Estimated by a model fitted to DFT

hexagonal ruthenium(0001) on cubic YPt3(110)
functional: ML-estimated r2SCAN+rVV10
W_sep: 4.3 J/m²

hexagonal Hf5Ge3(10-11) on cubic cobalt aluminide (110)
functional: ML-estimated r2SCAN+rVV10
W_sep: 3.3 J/m²

hexagonal molybdenum diselenide (0001) on cubic silver bromide (110)
functional: ML-estimated r2SCAN+rVV10
W_sep: 0.4 J/m²

orthorhombic barium metasilicate (001) on tetragonal thallium indium ditelluride (211)
functional: ML-estimated r2SCAN+rVV10
W_sep: 0.4 J/m²

R-3m Sb2Te2Se(0001) on P-3m1 SnS2(0001)
functional: ML-estimated r2SCAN+rVV10
W_sep: 0.2 J/m²

interface between barium(110) and β-gallia-structured gallium oxide (100)
functional: ML-estimated r2SCAN+rVV10
remark: this method failed a lab check: a work of adhesion's change between two substrates
W_sep: 1.2 J/m²

D0a TaNi3(001) on tetragonal Hf2Ge(101)
functional: ML-estimated r2SCAN+rVV10
W_sep: 4.2 J/m²

orthorhombic CaTi2O4(001) on zircon-type yttrium orthovanadate (110)
functional: ML-estimated r2SCAN+rVV10
remark: this method failed a lab check: work of separation
W_sep: 1.3 J/m²

cubic Cu3Au(111) on orthorhombic barium carbonate (100)
functional: ML-estimated r2SCAN+rVV10
remark: this method failed a lab check: work of separation
W_sep: 0.7 J/m²

hexagonal LaGa2(10-11) on orthorhombic copper cadmium germanium sulfide (010)
functional: ML-estimated r2SCAN+rVV10
remark: this method failed a lab check: work of separation
W_sep: 1.2 J/m²

hexagonal thulium(0001) on rhombohedral molybdenum diboride (10-14)
functional: ML-estimated r2SCAN+rVV10
W_sep: 3.8 J/m²

cubic niobium carbide (100) on pyrite-type palladium diantimonide (110)
functional: ML-estimated r2SCAN+rVV10
W_sep: 1.5 J/m²

cubic dititanium carbide (111) on cubic titanium carbide (100)
functional: ML-estimated r2SCAN+rVV10
W_sep: 4.3 J/m²

tetragonal Zr2Ni(110) on TiSi2-type RuAl2(001)
functional: ML-estimated r2SCAN+rVV10
remark: this method failed a lab check: work of separation
W_sep: 3.4 J/m²

rutile ruthenium dioxide (100) on tin selenide (010) (Cmcm)
functional: ML-estimated r2SCAN+rVV10
remark: this method failed a lab check: work of separation
W_sep: 0.7 J/m²

cubic beryllium sulfide (110) on monoclinic indium tantalate (010)
functional: ML-estimated r2SCAN+rVV10
W_sep: 0.8 J/m²